Ru6AlSn (Pm-3); ML-r²SCAN; real part of the dielectric function at 633 nm -10.2